Surrogate-model predictions

{"formula": "InP(110) [F4̄3m] on top of Cu₂GeS₃(010) [Cc]", "xc": "ML-r2SCAN+rVV10", "separation work [J m-2]": 0.74}
{"formula": "Tl(101̄0) [P6₃/mmc] on top of B₆O(011̄2) [R3̄m]", "xc": "ML-r2SCAN+rVV10", "remark": "this method failed a lab check: work of separation", "separation work [J m-2]": 1.56}
{"formula": "Ni₃C(011̄2) [R3̄c] on top of MgTe(112̄0) [P6₃mc]", "xc": "ML-r2SCAN+rVV10", "remark": "this method failed a lab check: work of separation", "separation work [J m-2]": 1.64}
{"formula": "Si(100) [Fd3̄m] on top of AcOCl(001) [P4/nmm]", "xc": "ML-r2SCAN+rVV10", "separation work [J m-2]": 0.49}
{"formula": "P-6m2 MoC(10-10) on Cmcm BaCu4S3(010)", "xc": "ML-r2SCAN+rVV10", "remark": "this method failed a lab check: work of separation", "separation work [J m-2]": 0.81}
{"formula": "YZn(110) [Pm3̄m] on top of Co(110) [Fm3̄m]", "xc": "ML-r2SCAN+rVV10", "separation work [J m-2]": 3.66}
{"formula": "Sr₂SnS₄(100) [Ama2] on top of Rb₂HgO₂(101) [I4/mmm]", "xc": "ML-r2SCAN+rVV10", "separation work [J m-2]": 0.75}
{"formula": "P63/mmc Mo2GaC(0001) on I-42d SiO2(001)", "xc": "ML-r2SCAN+rVV10", "remark": "this method failed a lab check: work of separation", "separation work [J m-2]": 2.55}